Estimated by a model fitted to DFT

We ran surrogate HSE06 on Cl at a Te site paired with a F atom occupying a Te site in zinc-blende CdTe (remark: shallow levels aren't counted) and found that its +2/0 charge-state transition energy above the VBM is 1.21 eV.

We ran ML-predicted r2SCAN on migration of interstitial iron in Al2O3 (C2/m) (θ-phase, charge 0) and found that its migration enthalpy is 0.15 eV.